Machine-learning estimates, not calculations

formula, symmetry, case, theory, remark, result
wurtzite AlN, -, Si atom occupying an Al site beside As on the N site, ML-HSE06, shallow levels aren't counted, +2/+1 ionization level above the VBM 0.59 eV
HfZrO4, Pc, "nearest-neighbour pair of one Sr atom in place of a host Hf atom and a single Li interstitial, an ordered alloy", surrogate HSE06, -, energy released by the reaction Sr_Hf(+1) + Li_i(+1) → Sr_Hf–Li_i(+2) 0.15 eV
wurtzite GaN, P63mc, 1NN complex of a single Si atom replacing Ga with Ag on the Ga sublattice, ML-predicted HSE06, -, "energy lowering upon pairing, Ag_Ga(0) + Si_Ga(+1) → Ag_Ga–Si_Ga(+1) 0.34 eV"
2H-WSe2, -, Ag_W-Re_W complex, ML-predicted HSE06, shallow levels aren't counted, transition level above valence band (0/-1) 0.54 eV
polar orthorhombic HfO2, Pca21, W on the Hf site paired with a Ni_i interstitial, ML-estimated HSE06, -, pair binding energy at total charge +3 0 eV
silicon, -, complex of one Pd atom in place of a host Si atom and an interstitial Cr atom at nearest-neighbour separation, estimated HSE06, -, "complex binding energy, Pd_Si(-1) + Cr_i(+1) → Pd_Si–Cr_i(0) 1.36 eV"
rhombohedral LaAlO3, R-3c, Sb on La's site next to interstitial C, ML-HSE06, -, binding energy (positive if they attract) (Sb_La(0) + C_i(0) → Sb_La–C_i(0)) 1.81 eV
C, Fd-3m, one Mg atom in place of a host C atom directly beside the Te-on-C substitution, surrogate HSE06, shallow levels aren't counted, 0/-1 ionization level above the VBM 4.41 eV
β-Si3N4, -, substitutional niobium on the silicon sublattice paired with substitutional silicon on the nitrogen sublattice, ML-HSE06, shallow levels aren't counted, thermodynamic charge transition level (+2/+1) from the valence band 2.03 eV
theta-Al2O3, C2/m, Hf on Al's site next to Sb on Al's site, ML-HSE06, -, binding energy (positive if they attract) (between neutral defects) 0.79 eV
bixbyite Sc2O3, -, Nb-on-Sc substitution immediately neighbouring substitutional Sn on the Sc site, ML-predicted HSE06, shallow levels aren't counted, E(+3/+2) − E_VBM 3.54 eV
HfSiO4, I41/amd, Mg occupying one Hf site immediately neighbouring the O monovacancy, ML-estimated HSE06, -, stabilization energy of the pair in Mg_Hf(0) + v_O(+2) → Mg_Hf–v_O(+2) 1.11 eV
monoclinic ZrO2, -, Na_Zr-Fe_i pair, surrogate HSE06, shallow levels aren't counted, E(-1/-2) − E_VBM 3.08 eV
wurtzite ZnO, P63mc, F interstitial paired with substitutional Sn on the Zn site at nearest-neighbour distance, surrogate HSE06, -, binding energy for E_F pinned at the conduction band's bottom 0.98 eV
InP, F-43m, "Nb_int, q = +3, zinc-blende", ML-r2SCAN, -, hopping barrier for long-range diffusion 1.57 eV
4H-SiC, -, Sn at a site normally held by Si in the first coordination shell of O substituting for C, surrogate HSE06, -, binding energy of the pair in charge state +1 0.76 eV